| Compound | Symmetry | Method | Static relative permittivity |
|---|---|---|---|
| Ba6HfO8 | No. 225 | ML-DFT (r2SCAN) | 24.6 |
| N8Re2Zn5 | No. 81 | ML-DFT (r2SCAN) | 12.8 |
| AgLaS3 | No. 14 | ML-DFT (r2SCAN) | 15.6 |
| CdFe2O4 | R-3 | ML-r2SCAN0 | 8.4 |
| LiS2Sb | No. 15 | ML-HSE06+D3 | 54.4 |
| AlNa2O12P3Pb | No. 9 | ML-PBE0 | 9.3 |
| GeH12K4O12Sn | No. 2 | ML-DFT (r2SCAN) | 6.46 |
| FeTi3Sn2(SbO4)6 | P1 | ML-r2SCAN+U and HSE06 | 25.2 |
| As4Cd2GeSn | No. 82 | ML-DFT (r2SCAN) | 17.9 |
| Li10La5Al3Ga2Se20 | I-42m | ML-r2SCAN and HSE06 | 15.5 |
| Nd6O20P4Sn | No. 2 | ML-hybrid DFT (HSE06) | 15.7 |
| B2MnNiO6 | No. 14 | ML-r2SCAN+U and HSE06 | 9.8 |